Approximate values: calculated results with some random noise added.

Property: migration energy (E<sub>m</sub>) parallel to [1 0 0]; system: migration of the Na interstitial in ordered ferroelectric HZO (q = +1); approximate DFT (r2SCAN) value: 2.29 eV.
This section concerns a pair made of the Zn vacancy and an Al-on-Zn substitution in zinc-blende ZnSe (F-43m) (remark: the host may rearrange around Al_Zn–v_Zn(+1)), whose ε(+/0) − E<sub>v</sub> in approximate hybrid DFT (HSE06) is about 0.4 eV.
The approximate DFT (r2SCAN) number for the lowest obtained energy ΔE<sub>min</sub> at 3.89 Å defect spacing and charge -2, measured from the closest-pair configuration of a pair made of a C-on-N substitution and a B-on-Si substitution in sinoite (disilicon dinitride oxide) (remark: B_Si–C_N can rearrange into a lower defect) is -0.56 eV.
Our approximate r²SCAN+rVV10 estimate of the W<sub>sep</sub> for triclinic In<sub>4</sub>Sn<sub>3</sub>O<sub>12</sub> (001)/β-BeO<sub>2</sub>H<sub>2</sub> (101) is 0.91 J/m^2.
Applied to migration of the Ta interstitial in zinc-blende boron arsenide (q = 0, unpaired electrons: 1), approximate hybrid DFT (HSE06) gives the energy barrier for three-dimensional migration as about 3.3 eV.
In approximate DFT (r2SCAN), the GB segregation energy at the energetically preferred site associated with Al in Rh at 500 K is about -0.26 eV.
The partitioning energy (bulk Si<sub>0.5</sub>Ge<sub>0.5</sub> minus bulk Si) obtained with approximate hybrid DFT (HSE06) for Bi in place of Ge or Si at the interface of Si0.5Ge0.5 on Si(001) (1.69×10¹⁴ per cm²) (remark: the alloy is an ordered stand-in) is about 0.11 eV.
For fcc Co (111)/bcc Cr (100), approximate r²SCAN+rVV10 gives the W<sub>sep</sub> as 3.2 J/m^2.
The value we adopt for the approximate hybrid DFT (HSE06) maximum saddle-point energy of jumps in which the solute moves of diffusion of La-site Fe via La vacancies in hexagonal lanthanum oxide (q = -3, unpaired electrons: 5) is about 0.97 eV.
For a system consisting of Te in Ag at 800 K, the approximate DFT (r2SCAN) GB segregation energy at the energetically preferred site is about -0.51 eV.
At the approximate hybrid DFT (HSE06) level, the E<sub>b</sub> for neutral pair from neutral constituents (> 0 is attractive) for a pair made of a Ge-on-Ga substitution and a B-on-Ga substitution in α-gallium nitride is 0.42 eV.
The predicted E<sub>c</sub> − ε(2−/3−) for a pair made of an interstitial H atom and a Ti-on-Si substitution in beta-silicon nitride (P6<sub>3</sub>/m) (remark: some electrons of Ti_Si–H_i(-3) may be the host's own), using approximate hybrid DFT (HSE06), is about 0.2 eV.
The value we adopt for the approximate DFT (r2SCAN) segregation energy from bulk Si of a substitutional Be impurity (Ge or Si site) at the Si<sub>0.75</sub>Ge<sub>0.25</sub>-on-Si(110) interface (1.19×10¹⁴ atoms/cm²) (remark: the alloy is an ordered stand-in) is about -0.22 eV.
For Cd in place of Al or Ga at the interface of Al0.5Ga0.5As on GaAs(001) (1.56×10¹⁴ per cm²), we find the approximate hybrid DFT (HSE06) energy change on moving the impurity from the interior of GaAs to the interior of Al<sub>0.5</sub>Ga<sub>0.5</sub>As to be about 0.07 eV.
For the E(solute at interface) − E(solute in bulk InP) of B in place of Ga or In at the interface of In0.5Ga0.5As on InP(001) (0.72×10¹⁴ per cm²), approximate DFT (r2SCAN) yields about -0.06 eV.
